| Crystal | Symmetry | Case | Method | Remark | (+1/0) level relative to the valence band maximum [eV] |
|---|---|---|---|---|---|
| orthorhombic lithium zinc phosphate | Pna2₁, No. 33 | antisite phosphorus on the zinc sublattice | ML-DD-RSH-CAM | further charges may be stable | 7.09 |
| monoclinic nickel molybdate | P2/c, No. 13 | cobalt incorporated on the nickel sublattice | ML-r²SCAN with HSE06 band edges | further charges may be stable | 1.46 |
| CdZn4Te4Se | Imm2 | Al on Zn's site | ML-r²SCAN+rVV10 with HSE06 band edges | further charges may be stable | 2.00 |
| triclinic Cu₂S₃SeSnZn | P1, No. 1 | vanadium incorporated on the zinc sublattice | ML-DD-RSH-CAM | further charges may be stable | 0.97 |
| tetragonal LiS₈Y₅ | I4̄, No. 82 | native sulfur interstitial | ML-HSE06 | further charges may be stable | 0.61 |
| monoclinic BeLiN | P2₁/c, No. 14 | gadolinium incorporated on the lithium sublattice | ML-HSE06 | further charges may be stable; 4f levels left out | 3.32 |
| tetragonal As₈B₁₆BiP₇ | I4̄, No. 82 | antisite bismuth on the phosphorus sublattice | ML-r²SCAN+rVV10 with HSE06 band edges | further charges may be stable | 0.15 |
| hexagonal Ac₂STe₂ | P6₃22, No. 182 | antisite sulfur on the actinium sublattice | ML-r²SCAN+rVV10 with HSE06 band edges | further charges may be stable | 0.51 |